Values estimated by a neural network for known or invented materials (not simulated directly)

With ML-HSE06 hybrid DFT, we obtain for N on Se's site in GaSe [P-6m2] (remark: further charges may be stable) a (0/1-) acceptor level above the valence band of 0.21 eV.